Approximate values: calculated results with some random noise added.

Result for the Ga-doped a-Ti0.50Si0.50/Si contact (sample 2, dopant on Si site 5 in the film, coordination 6 Ti + 3 Si), approximate r²SCAN (VASP, relaxed) level, change in n-type Schottky barrier height: about -0.1 eV.
Approximate r²SCAN (VASP, relaxed) | arsenic replacing silicon at site 2 (surrounded by 3 Ge and 1 Si) in atomic layer 4 of sample 2 of an amorphous Ti0.50(Si,Ge)0.50 contact on Si0.5Ge0.5 | change in n-type Schottky barrier height | about -0.46 eV
For Sn for Ge in plane 1 (site 3, with 1 Ti, 2 Ge and 1 Si as neighbours) at a contact of amorphous Ti0.33(Si,Ge)0.67 on Si0.5Ge0.5, sample 2, the change in n-type Schottky barrier height at the approximate HSE06 + SOC level of theory is -0.18 eV.
The approximate HSE06 + SOC prediction for the change in n-type Schottky barrier height of As in a void of the film (site 3, with 2 Ti and 6 Si as neighbours) at a contact of amorphous Ti0.50Si0.50 on Si, sample 6 is about 0.06 eV.
With the approximate r²SCAN (VASP, relaxed) functional, the change in n-type Schottky barrier height for Se for Si in the film (site 6, with 4 Ti and 2 Si as neighbours) at a contact of amorphous Ti0.50(Si,Ge)0.50 on Si0.5Ge0.5, wide sample 10 works out to about 0.0 eV.
Approximate r²SCAN (VASP, relaxed, k points: 4, spin orbit: False) puts the change in n-type Schottky barrier height for the Sn-doped a-Ti0.62Si0.38/Si contact (sample 2, dopant on Si site 8 in the film, coordination 8 Ti + 1 Si) at about 0.1 eV.
The approximate r²SCAN (VASP, relaxed) number for the change in n-type Schottky barrier height of a-Ti0.50Ge0.50/Ge contact sample 2 with interstitial B in the film (site 1, neighbors: 3 Ti, 5 Ge) is 0.11 eV.
The approximate r²SCAN (VASP, relaxed, force limit: 0.01, spin orbit: False) prediction for the change in n-type Schottky barrier height of sample 3 of the contact of amorphous Mo0.33Si0.67 on silicon with Si replaced by Sb at plane 5, site 1 (4 Si neighbours) is -1.34 eV.
Density functional theory with approximate r²SCAN (Ansatz, on VASP's structure, spin orbit: False) puts the change in n-type Schottky barrier height for the Sn-for-Si substitution in layer 1 of a-Ti0.50Si0.50/Si interface sample 10 (site 2, NN: 2 Ti + 2 Si) at 0.1 eV.
For substitutional Se on Si site 4 (3 Ti and 2 Si neighbours) in plane 1 of the a-Ti0.50Si0.50/Si contact (wide sample 4), approximate HSE06 + SOC gives the change in n-type Schottky barrier height as 0.0 eV.
In approximate r²SCAN (VASP, relaxed, k points: 4), the change in n-type Schottky barrier height associated with As for Si in plane 4 (site 2, with 2 Ge and 2 Si as neighbours) at a contact of amorphous Ti0.62(Si,Ge)0.38 on Si0.5Ge0.5, sample 1 is about -0.76 eV.
For the B-doped a-Ti0.50Si0.50/Si contact (sample 3, dopant on Si site 2 in the film, coordination 4 Ti + 4 Si), the change in n-type Schottky barrier height at the approximate HSE06 + SOC level of theory is 0.01 eV.
This section concerns S for Si in the film (site 5, with 6 Ti and 2 Si as neighbours) at a contact of amorphous Ti0.50Si0.50 on Si, sample 6, whose change in n-type Schottky barrier height in approximate r²SCAN (Ansatz, on VASP's structure) is about 0.0 eV.
